Machine-learning estimates, not calculations

surrogate r²SCAN gives vacancy-mediated N diffusion on the O sublattice in monoclinic HfO2 (q = +1) a migration barrier of 2.26 eV.
estimated HSE gives Cl on Si's site next to Mg on C's site in 4H-SiC in P63mc (remark: shallow levels aren't counted) a transition level above valence band (+1/0) of 1.72 eV.
surrogate HSE predicts that a complex of the H interstitial and the Cu interstitial (H_i–Cu_i) in C in Fd-3m, cubic (remark: shallow levels aren't counted) has a transition level above valence band (+2/+1) of 0.15 eV.
estimated HSE predicts that a complex of the O self-interstitial and a Sb-on-Si substitution (O_i–Sb_Si) in quartz (SiO2) in P3_221, trigonal has a binding energy (positive if they attract) (between neutral defects) of 2.86 eV.
estimated HSE gives a complex of a Na-on-Al substitution and a Cl-on-O substitution (Na_Al–Cl_O) in α-Al2O3 in R-3c, rhombohedral (remark: shallow levels aren't counted) a transition level above valence band (0/-1) of 1.35 eV.